Within ML-r2SCAN with HSE06 band edges, F incorporated on the Te sublattice in Ag₂TeO₃ (silver tellurite) (space group #14) (remark: further charges may be stable) is found to have a (-/0) CTL above the VBM of 1.0 eV.
The (10-12) surface of Zr5Sn3 (space group P63/mcm) was studied in ML-r2SCAN+rVV10, where its E_vac − E_F equals 4.1 eV.
3C-SiC(100) contacted by Pd₂Ge was studied in ML-r2SCAN, where its interfacial energy equals 1.4 J/m2.
Ba2Cd(BO3)2 (space group Ccce) was studied in ML-PBEsol, where its bulk modulus K equals 82 GPa.
Ga₂P₂HF (space group #31) was studied in ML-r2SCAN+rVV10, where its m_h equals 0.7 m₀.
SbV₃S₉ (space group #15) was studied in ML-r2SCAN+U (remark: without LO-TO splitting), where its ω_max(Γ) equals 491 cm^-1.
Ca2N on 6H-SiC(000-1) was studied in ML-r2SCAN with HSE06 band edges (remark: this method failed a lab check), where its electron injection barrier equals 2.7 eV.
As on Al's site in ScAl2As3 (space group Cc) was studied in ML-r2SCAN+rVV10 with HSE06 band edges (remark: further charges may be stable), where its (-/0) CTL above the VBM equals 1.8 eV.